Compound & Symmetry & Method & Incompressibility [GPa] \\
\hline
rhombohedral LuScPtB$_3$Ba$_3$S & R3, No. 146 & ML-r2SCAN & 44.7 \\
cubic Rb$_6$CdCl$_8$ & Fm$\bar{3}$m, No. 225 & ML-r²SCAN+rVV10 & 17.5 \\
monoclinic BaCd$_2$Sb$_2$ & P2$_1$, No. 4 & ML-r²SCAN+rVV10 & 40.8 \\
monoclinic HfHg$_3$GeO$_6$ & P2/m, No. 10 & ML-r2SCAN & 95 \\
hexagonal potassium phosphide & P6$_3$/mmc, No. 194 & ML-r2SCAN & 15.7 \\
orthorhombic Ba$_2$C$_3$ & Cmce, No. 64 & ML-r2SCAN & 49.0 \\
tetragonal AgAuSn$_4$ & I$\bar{4}$m2, No. 119 & ML-r2SCAN & 65 \\
tetragonal Sr$_2$TiAg$_3$Sb$_4$ & P$\bar{4}$m2, No. 115 & ML-r²SCAN+rVV10 & 62 \\
rhombohedral Ti$_5$CN$_4$ & R$\bar{3}$m, No. 166 & ML-r2SCAN & 291 \\
trigonal Li$_5$CdIn$_2$GeS$_5$ & P3, No. 143 & ML-r2SCAN & 42.1 \\
monoclinic Pt$_3$NiGe$_4$ & Pm, No. 6 & ML-r2SCAN & 158 \\
tetragonal TaGe & P4mm, No. 99 & ML-r2SCAN & 181 \\